According to ML-r²SCAN, Ti6Al6Si2Ag2IrAu (No. 187) has a mean atomic volume of 15.9 Å³ per atom.